Properties predicted by machine learning for known or invented materials.

orthorhombic Li₂PdO₂ (001) covered by tetragonal PbClF (001), fit 2; ML-r²SCAN+rVV10 with HSE06 band edges; hole barrier from the film into the substrate -2.76 eV